{"formula": "Ac4Al9Ga3SnO25", "sg": "Pmn21", "case": "(100) surface, from the bulk band edges", "xc": "ML-r2SCAN", "IP [eV]": 5.55}
{"formula": "Tl3ScO7", "sg": "Cmcm", "case": "(010) surface, from the bulk band edges", "xc": "ML-HSE06", "IP [eV]": 7.31}
{"formula": "NaLiY2Te4", "sg": "P2/m", "case": "(111) surface, from the bulk band edges", "xc": "ML-r²SCAN+rVV10", "IP [eV]": 5.02}
{"formula": "NdBCS(100) surface", "sg": "Cmce, #64", "case": "from the bulk band edges", "xc": "ML-r²SCAN+rVV10", "remark": "4f levels left out", "IP [eV]": 5.54}
{"formula": "AgSbS2", "sg": "C2/c", "case": "(101) surface, from the bulk band edges", "xc": "ML-HSE06", "IP [eV]": 5.55}
{"formula": "Mn2Te2O5Cl2(110) surface", "sg": "P-4, #81", "case": "from the bulk band edges", "xc": "ML-HSE06", "IP [eV]": 7.18}
{"formula": "ordered Cd0.2Mg0.8Te(211) surface", "sg": "I-4m2, #119", "case": "from the bulk band edges", "xc": "ML-r²SCAN+rVV10", "IP [eV]": 6.06}
{"formula": "barium nickel vanadate (BaNi2V2O8)", "sg": "R-3, #148", "case": "(10-10) surface, from the bulk band edges", "xc": "ML-r²SCAN+U", "IP [eV]": 7.12}
{"formula": "CsLiSO3·2H2O(010) surface", "sg": "Cm, #8", "case": "from the bulk band edges", "xc": "ML-HSE06", "IP [eV]": 6.51}
{"formula": "KBaHf6N9(11-20) surface", "sg": "P312, #149", "case": "from the bulk band edges", "xc": "ML-r2SCAN", "IP [eV]": 3.53}
{"formula": "Tb2Si2O5S2(001) surface", "sg": "I4/mmm, #139", "case": "from the bulk band edges", "xc": "ML-HSE06", "remark": "4f levels left out", "IP [eV]": 7.29}
{"formula": "In2Fe4Si6O21(110) surface", "sg": "C2/m, #12", "case": "from the bulk band edges", "xc": "ML-r2SCAN", "IP [eV]": 7.32}
{"formula": "MgSnP2(203) surface", "sg": "Pca2_1, #29", "case": "from the bulk band edges", "xc": "ML-HSE06", "IP [eV]": 5.77}
{"formula": "LiY5S8(110) surface", "sg": "I-4, #82", "case": "from the bulk band edges", "xc": "ML-r²SCAN+rVV10", "IP [eV]": 5.85}
{"formula": "Bi3Zn2Sb3O14(100) surface", "sg": "P-1, #2", "case": "from the bulk band edges", "xc": "ML-r²SCAN+U", "IP [eV]": 6.01}
{"formula": "Ca8ZnSn2S11(102) surface", "sg": "P2_1/c, #14", "case": "from the bulk band edges", "xc": "ML-r²SCAN+rVV10", "IP [eV]": 4.15}